Calculated results with some random noise added

At the approximate DFT-HSE06 level, Sc_Hf–Y_Hf in monoclinic HfO2 [P2_1/c, no. 14] shows a pair binding energy for (Sc_Hf-Y_Hf)^0 formed from Sc_Hf^0 + Y_Hf^0 (positive means attraction) of 0.97 eV.
At the approximate DFT-HSE06 level, In_Si–Fe_i in diamond cubic Si [Fd-3m, no. 227] shows a pair binding energy for neutral pair from neutral constituents (positive means attraction) of 1.05 eV.
At the approximate DFT-HSE06 level, Hf_Ga–O_i in beta-Ga2O3 [C2/m, no. 12] shows a (+/-) transition level above the valence band of 2.02 eV.